Estimates, from a fitted model

Columns: ML-estimated incompressibility [gigapascals]; ML-estimated volume per atom [Å³]; ML-estimated shear modulus μ [GPa]; ML-estimated enthalpy of formation from the elements [eV/atom]; ML-estimated Young's modulus E [GPa]
K3BeH5 (I4/mcm) is 17.1 16.99 12.8 -0.34 30.0
CuI2 is 17.6 32.1 8.8 -0.23 22.9
Ti3Si0.6Ge0.4C2 is 173 12.08 135 -0.90 321
BaTi0.02C0.98O3 is 48.4 14.97 22.3 -2.55 56
CoGdO3 is 177 10.54 93 -2.59 236
ErMo6C15 is 251 10.31 137 -0.08 328
Nd4Ni3S8 is 79 19.62 36.5 -1.68 96
Ba3MoO6 (R-3, No. 148) is 93 16.83 27.6 -2.79 75
Ba2Bi2CaCu2O8 (I4/mmm, No. 139) is 68 15.24 42.8 -1.94 108
Os3N is 378 12.04 177 0.10 440
CdO6Ta2 is 183 12.14 77 -2.75 199
CaFeO4 is 67 13.28 27.7 -1.80 72
Ba2Ce0.95Y0.05Cu3O6.85 is 109 13.75 59 -2.16 150
HoSTaZr is 119 20.2 52 -0.98 138
NaSe2Ga is 30.9 24.2 14.1 -1.02 36.8
CuP3Ru2 is 173 14.09 84 -0.49 211